Estimated by a model fitted to DFT

Formula & Method & Remark & Work of separation [J/m²] \\
\hline
cubic MgPd(100) with a cubic LaMg$_2$(111) overlayer & surrogate r2SCAN+rVV10 & - & 3.1 \\
cubic NaCl(100) with a B1 NdSb(100) overlayer & surrogate r2SCAN+rVV10 & this method failed a lab check: work of separation & 0.2 \\
Fm-3m ThP(100) on Pnma SrH2(011) & surrogate r2SCAN+rVV10 & this method failed a lab check: work of separation & 1 \\
orthorhombic MgSiN$_2$(100) with a tetragonal MnPd(101) overlayer & surrogate r2SCAN+rVV10 & this method failed a lab check: work of separation & 2.1 \\
trigonal CaIr$_2$P$_2$(10$\bar{1}$0) with a monoclinic HgCdO$_2$(100) overlayer & surrogate r2SCAN+rVV10 & - & 1.5 \\
hexagonal LiPd(0001) with a cubic PtAl(111) overlayer & surrogate r2SCAN+rVV10 & - & 2.8 \\
cubic GaP(100) with a rhombohedral LiPb(10$\bar{1}$1) overlayer & surrogate r2SCAN+rVV10 & this method failed a lab check: work of separation & 1.4 \\
Ce(111) on a NaTaO$_3$(010) substrate & surrogate r2SCAN+rVV10 & this method failed a lab check: a work of adhesion's change between two substrates & 1.2 \\